Crystal, Space group, Method, Electronic permittivity
lithium thallium neptunium sulfide (LiTlNpS3), Cmcm, ML-HSE06, 6.13